Rough figures, taken from calculations and perturbed at random

Task: estimate the approximate r2SCAN result for interstitially diffusing As in the +1 charge state in MoS2 (P63/mmc) (bulk 2H, unpaired electrons: 2) (remark: r2SCAN's barrier changed by -0.21 eV from the smaller supercell to the larger, so it may not be converged in the cell's size; If the spin changes on the way, to 0 unpaired electrons, the barrier in r2SCAN could be as low as 0.26 eV; If the spin changes on the way, to 0 unpaired electrons, the barrier in HSE06 could be as low as 0.18 eV).
Answer: diffusion barrier (within the (0 0 1) plane) 0.32 eV

Task: estimate the approximate r2SCAN result for Be atom at an interstitial site with charge +2 in C (Fd-3m) (diamond-cubic).
Answer: migration barrier (in all three dimensions) 1.76 eV

Task: estimate the approximate r2SCAN result for interstitial Br diffusion in BAs (F-43m) (zinc-blende, charge +1).
Answer: migration enthalpy (in all three dimensions) 1.33 eV

Q: What does approximate HSE06 give for N atom at an interstitial site with charge -1 in germanium (remark: At the lowest form or the saddle a carrier is only weakly bound, and spreads over much of the supercell)?
A: The kinetic barrier to long-range diffusion (in all three dimensions) is 0.77 eV.

Q: What does approximate r2SCAN give for B migration by the interstitial mechanism in YOF (R-3m) (rhombohedral, charge +3) (remark: In r2SCAN a form with the displaced host atom further from the guest, or the host further rearranged, lies up to 0.2 eV below the lowest compact form; In r2SCAN the search met a form with two or more host atoms on other elements' sites, 1.2 eV under the path's top)?
A: The migration barrier (within the (0 0 1) plane) is 1.22 eV.

Q: What does approximate r2SCAN give for Ge interstitial carrying total charge 0 in ZrO2 (monoclinic)?
A: The migration barrier (within the (1 0 0) plane) is 2.5 eV.

Task: estimate the approximate r2SCAN result for tungsten migration by the interstitial mechanism in ZnS (F-43m) (zinc-blende, charge 0) (remark: The program warned of excitonic_instability at the lowest form or on the highest hop, so an electronic state may not be the lowest; At the highest saddle the closed shell isn't the lowest electronic state; If the spin changes on the way, to 4 unpaired electrons, the barrier in r2SCAN could be as low as 0.61 eV; If the spin changes on the way, to 4 unpaired electrons, the barrier in HSE06 could be as low as 0.64 eV; If the spin changes on the way, to 2 unpaired electrons, the barrier in r2SCAN in the smaller cell could be as low as 0.98 eV).
Answer: kinetic barrier to long-range diffusion (in all three dimensions) 0.99 eV

Task: estimate the approximate r2SCAN result for the H interstitial carrying total charge +1 in GaP (zinc-blende).
Answer: hopping barrier for long-range diffusion (in all three dimensions) 1.45 eV

Q: What does approximate HSE06 give for substitutional S on the O sublattice diffusing with a O vacancy in the +2 charge state in In2O3 (Ia-3) (bixbyite)?
A: The activation energy for migration (in all three dimensions) is 1.91 eV.

Q: What does approximate r2SCAN give for the Br interstitial in the +1 charge state in BN (zinc-blende)?
A: The migration barrier (in all three dimensions) is 5.66 eV.

Q: What does approximate HSE06 give for the -6 state of Sr_Ge + V_Ge complex in GeO2 (rutile) (remark: The guest and the vacancy have formal charges of one sign, so they may repel, and be kept together only by the definition)?
A: The migration barrier (along [1 1 0]) is 2.74 eV.

Q: What does approximate HSE06 give for migration of interstitial C in ZnSe (F-43m) (zinc-blende, charge 0, unpaired electrons: 2) (remark: If the spin changes on the way, to 0 unpaired electrons, the barrier in r2SCAN could be as low as 0.99 eV; If the spin changes on the way, to 0 unpaired electrons, the barrier in HSE06 could be as low as 0.88 eV; In r2SCAN, in the smaller cell, this record's own spin lies at only 0.86 eV at the highest saddle of the path with 0 unpaired electrons)?
A: The migration barrier (in all three dimensions) is 1.33 eV.